Machine-learning estimates, not calculations

## Pm-3m RuAl(110) on Fm-3m NaI(100)
surrogate r2SCAN+rVV10 results
remark: this method failed a lab check: work of separation
work of separation: 0.57 J m⁻²

## P$\bar{3}$m1 Ta$_{2}$C (01$\bar{1}$1) on a P$\bar{6}$m2 NbN (10$\bar{1}$2) substrate
surrogate r2SCAN+rVV10 results
work of separation: 3.72 J m⁻²

## Pnma Ir$_{2}$Si (010) on an I$\bar{4}$2m Cu$_{2}$HgGeS$_{4}$ (110) substrate
surrogate r2SCAN+rVV10 results
remark: this method failed a lab check: work of separation
work of separation: 1.8 J m⁻²

## P6/mmm YCo5(0001) on Cmcm Hf3AlN(001)
surrogate r2SCAN+rVV10 results
work of separation: 4.11 J m⁻²

## Cmcm YSi(001) on Pnnm CuSe2(001)
surrogate r2SCAN+rVV10 results
work of separation: 2.28 J m⁻²

## Pm-3m TlCl(110) on Pbcn MgTe2O5(001)
surrogate r2SCAN+rVV10 results
work of separation: 0.29 J m⁻²

## Im$\bar{3}$m W (110) on a Fm$\bar{3}$m PbSe (110) substrate
surrogate r2SCAN+rVV10 results
remark: this method failed a lab check: work of separation
work of separation: 2.07 J m⁻²

## Pbam Ti9Se2(010) on Fd-3m Lu2Ti2O7(110)
surrogate r2SCAN+rVV10 results
remark: this method failed a lab check: work of separation
work of separation: 1.71 J m⁻²

## Pd (111) on a TiAl-ended Ti$_{3}$AlN (111) substrate
surrogate r2SCAN+rVV10 results
remark: this method has passed no lab check, and failed one on pairs that react
work of separation: 5.26 J m⁻²

## P$\bar{3}$m1 SnS$_{2}$ (0001) on a Pmn2$_{1}$ Cu$_{2}$MgSiS$_{4}$ (010) substrate
surrogate r2SCAN+rVV10 results
work of separation: 0.32 J m⁻²

## Fm-3m Ag(110) on Cmc21 Si2N2O(100)
surrogate r2SCAN+rVV10 results
remark: this method failed a lab check: work of separation
work of separation: 1.74 J m⁻²

## Fd-3m PrPt2(110) on I41/amd HfSiO4(101)
surrogate r2SCAN+rVV10 results
remark: this method failed a lab check: work of separation
work of separation: 2.12 J m⁻²

## P$\bar{3}$m1 La$_{2}$O$_{2}$S (01$\bar{1}$1) on a P$\bar{3}$m1 CaI$_{2}$ (0001) substrate
surrogate r2SCAN+rVV10 results
work of separation: 0.24 J m⁻²

## F$\bar{4}$3m BP (100) on a Pmn2$_{1}$ Te$_{2}$SO$_{7}$ (010) substrate
surrogate r2SCAN+rVV10 results
work of separation: 1.05 J m⁻²

## P$\bar{3}$m1 Ta$_{2}$C (01$\bar{1}$1) on a P6$_{3}$/mmc Er (10$\bar{1}$0) substrate
surrogate r2SCAN+rVV10 results
work of separation: 3.09 J m⁻²

## Fm$\bar{3}$m NaH (100) on an I4$_{1}$/a SrWO$_{4}$ (101) substrate
surrogate r2SCAN+rVV10 results
work of separation: 0.5 J m⁻²